# Properties predicted by machine learning for real and hypothetical materials (not simulated directly)

formula, symmetry, functional, result
C34H30N4S2(111) surface, No. 2, ML-r2SCAN, surface energy 0.04 J/m2
AlAsTe, No. 198, ML-r2SCAN+rVV10, mean electron effective mass 0.48 m_e